crystal	theory	remark	result
β-Al0.75Ga1.25O3/β-AlIn0.5Ga0.5O3 on β-Al1.25In0.25Ga0.5O3(010)	an ML model of a dielectric-dependent hybrid with spin–orbit coupling	this method failed a lab check	valence-band offset (β-Al0.75Ga1.25O3 minus β-AlIn0.5Ga0.5O3) 0.0 eV
BiAl0.75Sc0.25O3/calcium stannate heterojunction, strained to LaAlO3 (001)	an ML model of a dielectric-dependent hybrid with spin–orbit coupling	this method failed a lab check	valence-band offset (BiAl0.75Sc0.25O3 minus CaSnO3) 1.7 eV
calcium hafnate/Ba0.5Sr0.5TiO3 heterojunction, strained to Ba0.5Sr0.5TiO3 (001)	an ML model of a dielectric-dependent hybrid with spin–orbit coupling	this method failed a lab check	valence-band offset (CaHfO3 minus Ba0.5Sr0.5TiO3) -0.7 eV
β-AlIn0.25Ga0.75O3/β-Al0.25In0.25Ga1.5O3 heterojunction, strained to β-Al0.25Ga1.75O3 (−201)	an ML model of a dielectric-dependent hybrid with spin–orbit coupling	this method failed a lab check	valence-band offset (β-AlIn0.25Ga0.75O3 minus β-Al0.25In0.25Ga1.5O3) -0.2 eV
silver tantalate/lead metagermanate heterojunction, strained to AgNbO3 (001)	an ML model of a dielectric-dependent hybrid with spin–orbit coupling	this method failed a lab check	valence-band offset (AgTaO3 minus PbGeO3) -0.2 eV
K0.5Ag0.5Nb0.75Sb0.25O3/potassium tantalate heterojunction, strained to CaHf0.75Ge0.25O3 (001)	an ML model of a dielectric-dependent hybrid with spin–orbit coupling	this method failed a lab check	valence-band offset (K0.5Ag0.5Nb0.75Sb0.25O3 minus KTaO3) 0.3 eV
β-Al0.75In0.5Ga0.75O3/β-Al1.5Ga0.5O3 heterojunction, strained to β-Al1.25Ga0.75O3 (010)	an ML model of a dielectric-dependent hybrid with spin–orbit coupling	this method failed a lab check	valence-band offset (β-Al0.75In0.5Ga0.75O3 minus β-Al1.5Ga0.5O3) 0.3 eV
LaSc0.75Y0.25O3/KTa0.25Nb0.75O3 heterojunction, strained to KNbO3 (001)	an ML model of a dielectric-dependent hybrid with spin–orbit coupling	this method failed a lab check	valence-band offset (LaSc0.75Y0.25O3 minus KTa0.25Nb0.75O3) -0.1 eV
PbZrO3/BaHf0.75Sn0.25O3 on Ba0.5Pb0.5ZrO3(001)	an ML model of a dielectric-dependent hybrid with spin–orbit coupling	this method failed a lab check	valence-band offset (PbZrO3 minus BaHf0.75Sn0.25O3) 1.1 eV
BaSn0.5Ti0.5O3/YInO3 on SrTiO3(001)	an ML model of a dielectric-dependent hybrid with spin–orbit coupling	this method failed a lab check	valence-band offset (BaSn0.5Ti0.5O3 minus YInO3) -0.5 eV
Na0.5Ag0.5NbO3/strontium hafnate heterojunction, strained to Ca0.5Pb0.5Zr0.5Hf0.5O3 (001)	an ML model of a dielectric-dependent hybrid with spin–orbit coupling	this method failed a lab check	valence-band offset (Na0.5Ag0.5NbO3 minus SrHfO3) 1.1 eV
β-In0.25Ga1.75O3/β-Al1.5Ga0.5O3 heterojunction, strained to β-Ga2O3 (001)	an ML model of a dielectric-dependent hybrid with spin–orbit coupling	this method failed a lab check	valence-band offset (β-In0.25Ga1.75O3 minus β-Al1.5Ga0.5O3) 0.3 eV